# Approximate values from a learned model for known or invented materials

When LaYO3(100) [Pnma] with a NbAs(103) [I4_1md] overlayer is calculated with ML-r2SCAN+rVV10 with HSE06 band edges (remark: this method failed a lab check), the n-SBH is 3.00 eV.